Approximate values from a learned model for materials that may not exist (not first-principles results)

According to ML-DFT (r2SCAN), the largely disordered Ir3Cu–alumina interface, with 4.5 interfacial O atoms per nm² (remark: a learned potential made the glass; this method failed a lab check) has an effective work function of 5.84 eV.
According to ML-DFT (r2SCAN), the Co3Cu–zirconia interface (remark: a learned potential made the glass; this method failed a lab check) has an effective work function of 4.26 eV.